# Machine-learning estimates for known or invented materials (not simulated directly)

According to ML-r²SCAN+rVV10 with HSE06 band edges, Ibam V6Si5(110) on F-43m HfPdSn(110) (remark: this method failed a lab check) has a Schottky barrier height for electrons of 0.19 eV.

According to ML-r²SCAN+rVV10 with HSE06 band edges, Pa-3 MgTe2(100) covered by I4/mmm In(101) (remark: this method failed a lab check) has a Schottky barrier height for electrons of 0.93 eV.

At the ML-r²SCAN+rVV10 with HSE06 band edges level, I41/amd ThCl4(001) covered by P21/c MoO2(100), coincidence cell 2 (remark: this method failed a lab check) shows a Schottky barrier height for electrons of 1.55 eV.

At the ML-r²SCAN+rVV10 with HSE06 band edges level, P6/mmm YCu5(10-10) on Pnnm CaCl2(010), fit 3 (remark: this method failed a lab check) shows a Schottky barrier height for electrons of 2.36 eV.

According to ML-r²SCAN+rVV10 with HSE06 band edges, P63mc ScSb(11-20) covered by Fm-3m Al(111) (remark: this method failed a lab check) has a Schottky barrier height for electrons of 0.51 eV.

At the ML-r²SCAN+rVV10 with HSE06 band edges level, P42/mnm MgF2(100) covered by Fd-3m SrPd2(110) (remark: this method failed a lab check) shows a Schottky barrier height for electrons of 2.19 eV.

At the ML-r²SCAN+rVV10 with HSE06 band edges level, Immm Li2PdO2(011) covered by P-6m2 WN(0001) (remark: this method failed a lab check) shows a Schottky barrier height for electrons of 1.20 eV.

According to ML-r²SCAN+rVV10 with HSE06 band edges, Fm-3m Au(100) on Ia-3 Y2O3(110) (remark: this method failed a lab check) has a Schottky barrier height for electrons of 3.02 eV.